Output of a DFT surrogate for known or invented materials:

S4SnIn3 in P4/mmm; ML-r²SCAN; shear modulus of elasticity 26.9 GPa
crystalline Zr3WC4 on amorphous ZrO2; ML-r²SCAN (remark: a learned potential made the glass; this method failed a lab check); effective work function (EWF) 3.96 eV
V5Ga2Si2SnC2(01-1) surface in P1; ML-RPBE; RPBE adsorption energy of O -0.95 eV
KGeBS4 in P2_1, interstitial Ge (Ge_i), at the chemical potential limit most favorable to the defect; ML-r2SCAN with HSE06 band edges (remark: further charges may be stable); formation energy with the Fermi level at midgap 2.10 eV